* silver copper tin sulfide AgCuSn₂S₄ (space group I4̄2m): ML-r²SCAN+rVV10 ΔEf -0.30 eV atom⁻¹
* Ba₂SiAs₃Se₂S₁₁ (space group Cm): ML-r²SCAN+rVV10 ΔEf -0.72 eV atom⁻¹
* lanthanum yttrium tin carbide La₂YSnC (space group P4/mmm): ML-r2SCAN ΔEf -0.63 eV atom⁻¹
* SmNiGa intermetallic (space group Pnma): ML-r2SCAN ΔEf -0.62 eV atom⁻¹